ML-r2SCAN, from the Fermi surface gives Rh₉Pt₄Ni₃Sr₆Ba₂ (P6̄m2, No. 187) a directionally averaged Drude plasma energy of 2.76 eV.
ML-DFT-r2SCAN predicts that La₃Zr₆CoGe₆Pd₁₁ (P6̄m2, No. 187) has an ωp of 2.14 eV.
ML-DFT-r2SCAN predicts that Pd₉Rh₁₂Cr₃W₄ (C2, No. 5) has an ωp of 2.55 eV.
ML-DFT-r2SCAN gives GaZnIrRh (F4̄3m, No. 216) an ωp of 6.28 eV.
ML-DFT-r2SCAN gives CoY₂Ge₃ (Pmm2, No. 25) an ωp of 2.59 eV.
ML-DFT-r2SCAN predicts that MgTaSbRu (F4̄3m, No. 216) has an ωp of 1.62 eV.
ML-r2SCAN+rVV10 gives Ir₃Ca₈PTe₄ (R3̄m, No. 166) an ωp of 2.12 eV.
ML-DFT-r2SCAN predicts that Cu₅Co₁₀Ga₃Ta₂Sc₂₀ (Cm, No. 8) has an ωp of 1.58 eV.
ML-DFT-r2SCAN gives CoBi8 (I4/mmm) an ωp of 4.23 eV.
ML-DFT-r2SCAN gives Mg₇Ge₅ (C2/m, No. 12) an ωp of 3.13 eV.
ML-DFT-r2SCAN predicts that Hf6Zn2C3 (C2/m) has an ωp of 3.05 eV.
ML-DFT-r2SCAN predicts that Hf3Mo (Immm) has an ωp of 4.48 eV.